Surrogate-model predictions

rhombohedral BaTiF$_6$(01$\bar{1}$2) on top of cubic C(100) / ML-r2SCAN+rVV10 / work of separation per unit area: 0.38 J/m^2
C2/c Ta6S(10-1) on P42/mnm RuO2(100) / ML-r2SCAN+rVV10 / work of separation per unit area: 4.91 J/m^2
orthorhombic TiSi(210) on top of orthorhombic InI(010) / ML-r2SCAN+rVV10 (remark: this method failed a lab check: work of separation) / work of separation per unit area: 0.83 J/m^2
trigonal BaMg$_2$P$_2$(0001) on top of tetragonal SrZnF$_4$(112) / ML-r2SCAN+rVV10 / work of separation per unit area: 0.87 J/m^2